Estimates for ideal, clean interfaces

ML-estimated r2SCAN+rVV10 gives I4/mmm TaNi2(110) on Pm-3m TmTl(111) an interfacial work of separation of 3 J/m^2.
ML-estimated r2SCAN+rVV10 gives the Li$_2$O (110)/Pd (001) interface (remark: this method failed a lab check: a work of adhesion's change between two substrates) an interfacial work of separation of 1.4 J/m^2.
ML-estimated r2SCAN+rVV10 gives Cmcm FeAl6(001) on Fm-3m Cs2PbCl6(111) (remark: this method failed a lab check: work of separation) an interfacial work of separation of 1.9 J/m^2.
ML-estimated r2SCAN+rVV10 gives a NaCl-type HgPo (110)/monoclinic Zn$_2$V$_2$O$_7$ (110) stack (remark: this method failed a lab check: work of separation) an interfacial work of separation of 0.4 J/m^2.
ML-estimated r2SCAN+rVV10 predicts that the YB$_2$ (10$\bar{1}$1)/Ta (110) interface (remark: this method has passed no lab check, and failed one on pairs that react) has an interfacial work of separation of 3.4 J/m^2.
ML-estimated r2SCAN+rVV10 predicts that P4/mmm FePt(001) on Cmcm HfSi2(021) has an interfacial work of separation of 4.3 J/m^2.
ML-estimated r2SCAN+rVV10 gives a film of P-3m1 Nd2O2S(0001) on Fm-3m Rb2PtCl6(111) an interfacial work of separation of 0.6 J/m^2.
ML-estimated r2SCAN+rVV10 predicts that a B2 PrCd (110)/tetragonal SnO$_2$ (110) stack (remark: this method failed a lab check: work of separation) has an interfacial work of separation of 2.6 J/m^2.